Estimated by a model fitted to DFT

monoclinic HfO2 [P21/c], F-K pair (F_i–K_i); estimated HSE; binding energy ((F_i-K_i)^+1 formed from F_i^0 + K_i^+1, positive if bound): 0.43 eV
monoclinic ZrO2 [P21/c], Cu on Zr's site next to Ta on Zr's site; surrogate HSE; binding energy (Fermi level at the host's own trapped hole's level, positive if bound): -0.03 eV
4H-SiC [P63mc], Sn on Si's site next to vanadium (V, which isn't a vacancy) on Si's site; ML-HSE; binding energy (neutral defects, positive if bound): 0.09 eV
bromellite (BeO), Li on the Be site complexed with a vanadium interstitial; ML-estimated HSE; binding energy ((Li_Be-vanadium_i)^+2 formed from Li_Be^-1 + vanadium_i^+3, positive if bound): 2.66 eV